Estimates for ideal, clean interfaces

compound; functional; work of separation [J/m²]
cubic SrPd2(100)/rhombohedral Zr3O(10-11); ML-predicted r2SCAN+rVV10; 2.89